Surrogate-model predictions

| Crystal | Functional | Remark | Work of separation [J/m²] |
|---|---|---|---|
| CuAu(001) (P4/mmm) on top of CuTe(001) (Pmmn) | surrogate r2SCAN+rVV10 | - | 1.43 |
| Cr$_5$B$_3$(112) (I4/mcm) on top of CsN$_3$(100) (I4/mcm) | surrogate r2SCAN+rVV10 | this method failed a lab check: work of separation | 1.31 |
| Li$_2$Se(111) (Fm-3m) on top of CaCd$_2$As$_2$(0001) (P-3m1) | surrogate r2SCAN+rVV10 | - | 0.91 |
| Fm-3m Co(111) on F-43m BeSe(100) | surrogate r2SCAN+rVV10 | this method failed a lab check: work of separation | 1.41 |
| CuMnAs(100) (P4/nmm) on top of NaRhO$_2$(10-14) (R-3m) | surrogate r2SCAN+rVV10 | this method failed a lab check: work of separation | 2.22 |
| Nb$_2$GaC(0001) (P6$_3$/mmc) on top of CdP$_2$(110) (Pna2$_1$) | surrogate r2SCAN+rVV10 | this method failed a lab check: work of separation | 2.9 |
| Fe$_4$N(111) (Pm-3m) on top of HgCdTe$_2$(100) (P-4m2) [zincblende (110)] | surrogate r2SCAN+rVV10 | this method failed a lab check: work of separation | 1.95 |
| ScB$_2$(10-11) (P6/mmm) on top of Ti$_6$Ge$_5$(011) (Ibam) | surrogate r2SCAN+rVV10 | - | 2.96 |
| DyH$_2$(110) (Fm-3m) on top of Ba$_2$HfS$_4$(110) (I4/mmm) | surrogate r2SCAN+rVV10 | this method failed a lab check: work of separation | 0.98 |
| YbIn(110) (Pm-3m) on top of In(101) (I4/mmm) | surrogate r2SCAN+rVV10 | - | 1.62 |
| YB$_{12}$(111) (Fm-3m) on top of Ti$_2$AlC(0001) (P6$_3$/mmc) | surrogate r2SCAN+rVV10 | - | 8.38 |
| BaAg$_2$(011) (Imma) on top of TiSi$_2$(001) (Fddd) | surrogate r2SCAN+rVV10 | - | 1.42 |
| Sc(0001)/Ti-ended PbTiO$_3$(100) | surrogate r2SCAN+rVV10 | this method failed a lab check: a work of adhesion's change between two substrates | 3.04 |
| NbAs$_2$(20-1) (C2/m) on top of Nb(110) (Im-3m) | surrogate r2SCAN+rVV10 | - | 4.39 |
| Ir(001) on TiSi2(111) (C54 structure) | surrogate r2SCAN+rVV10 | this method has passed no lab check, and failed one on pairs that react | 5.14 |
| MoC(10-11) (P-6m2) on top of HgF$_2$(110) (Fm-3m) | surrogate r2SCAN+rVV10 | this method failed a lab check: work of separation | 2.91 |
| Ta$_5$B$_6$(010) (Cmmm) on top of SrPd$_5$(10-10) (P6/mmm) | surrogate r2SCAN+rVV10 | - | 4.55 |
| Ho$_2$O$_2$Se(0001) (P-3m1) on top of SrIn$_2$O$_4$(101) (Pnma) | surrogate r2SCAN+rVV10 | - | 1.07 |
| Hf$_5$Te$_4$(110) (I4/m) on top of Ca$_2$Sn(001) (Pnma) | surrogate r2SCAN+rVV10 | this method failed a lab check: work of separation | 0.82 |
| ZrO$_2$(100) (Pca2$_1$) on top of MgTi$_2$O$_5$(001) (Cmcm) | surrogate r2SCAN+rVV10 | - | 1.31 |
| Fd-3m LiZn(110) on Pn-3m Ag2O(110) | surrogate r2SCAN+rVV10 | this method failed a lab check: work of separation | 2.83 |
| Ni$_3$C(10-14) (R-3c) on top of TaO$_2$(110) (P4$_2$/mnm) | surrogate r2SCAN+rVV10 | - | 2.36 |
| Nb$_3$B$_4$(001) (Immm) on top of Ru$_5$Si$_3$(010) (Pbam) | surrogate r2SCAN+rVV10 | - | 4.91 |
| B$_{13}$C$_2$(0001) (R-3m) on top of Ba$_3$P$_2$O$_8$(0001) (R-3m) | surrogate r2SCAN+rVV10 | this method failed a lab check: work of separation | 1.07 |
| CaHI(001) (P4/nmm) on top of BiInO$_3$(010) (Pna2$_1$) | surrogate r2SCAN+rVV10 | - | 0.3 |
| Sr(001)/LiF(001) | surrogate r2SCAN+rVV10 | this method failed a lab check: a work of adhesion's change between two substrates | 0.24 |
| MnIr(112) (P4/mmm) on top of Hf$_5$Ge$_3$(10-10) (P6$_3$/mcm) | surrogate r2SCAN+rVV10 | - | 4.45 |
| Cr(111) (Im-3m) on top of Ta$_2$B(101) (I4/mcm) | surrogate r2SCAN+rVV10 | - | 4.66 |
| Hf$_3$Ge(100) (P4$_2$/n) on top of La$_2$Sn$_2$O$_7$(100) (Fd-3m) | surrogate r2SCAN+rVV10 | this method failed a lab check: work of separation | 3.24 |
| CrSi$_2$(10-10) (P6$_2$22) on top of KLuS$_2$(0001) (R-3m) | surrogate r2SCAN+rVV10 | - | 0.39 |
| P63/mcm Zr5Al3C(10-10) on P-6m2 LiPd(0001) | surrogate r2SCAN+rVV10 | - | 3.57 |
| Pm-3m AuZn(100) on Pnma Co2Si(100) | surrogate r2SCAN+rVV10 | - | 3.68 |